- Cu2TePd2Pt in No. 164: ML-r²SCAN shear modulus 30.8 GPa
- trigonal La2O3(01-11)/cubic CsPbBr3(110) interface: ML-r2SCAN+rVV10 with HSE06 band edges valence band step from the substrate to the film -1.65 eV
- NiAs2 on Si(110), with segregated Sc: ML-r2SCAN with HSE06 band edges (remark: this method failed a lab check) n-type Schottky barrier height 0.39 eV
- a-B0.61Al0.39O0.9N0.4: ML-r2SCAN+rVV10 (remark: a learned potential made the glass) E_form -2.20 eV/atom
- a-Ta2O5-Nb2O5-La2O3 (38 mol% Nb2O5 and 19 mol% La2O3, balance Ta2O5): ML-r2SCAN+rVV10 (remark: a learned potential made the glass) E_form -3.12 eV/atom
- RbSrPuO4 in No. 107: ML-r²SCAN electron effective mass 7.5 m0
- CH3N4NaO2 in P21/c, (031) surface: ML-r²SCAN ionization potential (IP) 6.25 eV
- La4Mg7ZnPb2O16 in No. 166: ML-r²SCAN shear modulus 69 GPa